A fitted model's guesses for known or invented materials (not calculations)

ML-DFT (r2SCAN) run on Al1 S5 Sr2 Y1 [Cmc21] finished: largest harvesting figure = 0.6 GPa
ML-DFT (r2SCAN) run on CaRu2Zn9 [I41/amd] finished: states at Fermi level = 0.43 per eV per atom
ML-DFT (r2SCAN) run on Cu4 Sn1 Sr1 [F-43m] finished: transverse sound speed = 2.2 km/s
ML-r2SCAN+rVV10 run on ZnSiB2Te2S3 [C2/m], at 300 K finished: frequency below which heat is carried (50%) = 48 cm-1
ML-r2SCAN+U+rVV10 run on Br6 Cd1 Mn1 [R-3m] finished: hole density of states mass = 2.8 m_e
ML-DFT (r2SCAN) run on Ca3 Ge1 O5 [Cm] finished: largest shear thickness coupling k2 = 5 %
ML-r2SCAN+U shifted to the HSE06 gap run on As1 Ca1 Cr1 O5 [P212121] finished: efficiency of an ideal solar cell 0.5 μm thick by direct absorption = 0 %
ML-r2SCAN+U and HSE06 run on Ca2 O6 Ti1 V1 [P21/c] finished: reflectance below the gap = 0.16